Machine-learning estimates for real and hypothetical materials (not simulated directly)

crystal	functional	remark	elastic modulus [GPa]
amorphous Ga28Ge11Te61	ML-r2SCAN+rVV10	a learned potential made the glass	27.2
amorphous LaAsP alloy (atomic ratio La:As:P = 77:17:6)	ML-r2SCAN+rVV10	a learned potential made the glass	36.6